- NaHgCl3 (P63/mmc), S on Cl's site: ML-r²SCAN+rVV10 with HSE06 band edges (remark: further charges may be stable) (0/1−) acceptor level above the valence band 1.92 eV
- hafnium trialuminide on top of AlGaN2(10-10): ML-r²SCAN with HSE06 band edges (remark: this method failed a lab check) n-type Schottky barrier 1.40 eV
- ruthenium(0001) bonded to TiO2-terminated barium titanate (001): ML-r²SCAN+rVV10 with HSE06 band edges n-type Schottky barrier 0.16 eV
- TiCu on top of diamond(110): ML-r2SCAN interfacial energy γ 2.37 J/m^2
- orthorhombic potassium aurate (011)/cubic silicon(111) interface: ML-r²SCAN+rVV10 with HSE06 band edges valence band step from Si to KAuO2 -1.42 eV
- vanadium(100) contact to 1L zirconium nitride chloride: ML-r²SCAN+rVV10 with HSE06 band edges (remark: this method failed a lab check) n-type Schottky barrier -0.20 eV
- amorphous Si68Al18La14 oxynitride with 41% N: ML-r²SCAN+rVV10 (remark: a learned potential made the glass) formation energy -2.30 eV per atom
- ZrO(C2O4) (I-4): ML-r²SCAN+U predicted electronic band gap 3.12 eV
- GdFeO3-type TbGaO3, oxygen vacancy migration, ion charge: -2, path: the easiest: ML-HSE06 on a learned potential's paths diffusion barrier 0.55 eV
- hafnium tellurium germanium oxide glass (Te/(Hf+Te+Ge) = 0.08, Ge/(Hf+Te+Ge) = 0.07): ML-r²SCAN+rVV10 (remark: a learned potential made the glass) mass density (ρ) 8.72 g/cm3
- indium(101) bonded to lanthanum gallate (010): ML-r²SCAN+rVV10 with HSE06 band edges n-type Schottky barrier 2.39 eV
- MoCo3 (P63/mmc): ML-r2SCAN enthalpy of formation 0.12 eV per atom
- WSb4Tl2 (Ibam): ML-r2SCAN enthalpy of formation 0.13 eV per atom
- Fe3Al5O12 (Ia-3d): ML-r²SCAN, quasi-harmonic to first order mean linear thermal expansion coefficient at 300 K from r2SCAN 8.1 ppm/°C
- Hf3Ni3B4Mo3P2 (Imm2): ML-r2SCAN free-carrier plasma frequency 2.31 eV
- SrHf0.5Sn0.5O3/strontium stannate heterojunction, coherently strained to (001)-oriented KNbO3: an ML model of a dielectric-dependent hybrid + SOC (remark: this method failed a lab check) valence band step from SrSnO3 to SrHf0.5Sn0.5O3 0.03 eV